README: all listed values are machine-learned estimates of what the stated method would give and should not be cited as calculations or measurements. Some random noise has been added.

Note that the ML-r2SCAN meta-GGA segregation energy for the antimony-on-Si substitution located at the Si(111)/Li boundary (remark: an idealized interface) is about -2.0 eV.
Here the binding energy (positive if they attract) (between neutral defects) for the Be-Cu pair (Be(Si)–Cuᵢ) in zinc-blende SiGe (an ordered alloy) is given by ML-HSE06 hybrid DFT as 1.57 eV.
For the interface segregation energy for boron occupying one Si site at the interface between ErAu (relaxed from COD 1510124) and SiGe(110) (remark: an idealized interface), the ML-r2SCAN meta-GGA value is -0.21 eV.
Q: What is the ML-r2SCAN meta-GGA relaxed work of separation (cost per unit area of detaching the film, with the impurity on the more favourable face) for Au(111) on Sr-terminated orthorhombic perovskite-type SrHfO<sub>3</sub>(101) with 3.8e14 boron atoms per square centimetre between them (remark: not checked against measurements)? A: 1.5 J m-2.
Estimated binding energy (positive = bound) for neutral pair from neutral constituents for Pt on Si's site next to interstitial Li in zinc-blende SiGe (F-43m, an ordered alloy) (ML-HSE06 hybrid DFT): 1.50 eV.
Entry for a single hydrogen interstitial at the plane of contact between V<sub>3</sub>Pd and Si(110) (remark: an idealized interface): ML-r2SCAN meta-GGA interfacial segregation energy = -1.78 eV.
With exchange and correlation described by ML-r2SCAN meta-GGA, the segregation energy for the Cu_i defect at the junction of Cu (fcc) and Si(111) (remark: an idealized interface) is -0.83 eV.
The ML-r2SCAN meta-GGA data give the interfacial dopant segregation energy for the Ir (fcc)/SiGe(110) heterointerface hosting an extra zinc atom between lattice sites (remark: an idealized interface) as about -2.6 eV.
When the nearest-neighbour configuration of the manganese-on-W substitution and a single tungsten adatom in 1L WSe<sub>2</sub> is treated with ML-HSE06 hybrid DFT, the pair binding energy (energy of the isolated neutral defects minus that of the neutral pair) is 1.9 eV.
Q: What is the ML-HSE06 hybrid DFT binding energy of the complex (positive if bound) for neutral pair from neutral constituents for Hf on Ge's site next to interstitial Ti in diamond-cubic Ge (Fd-3m)? A: about 1.41 eV.
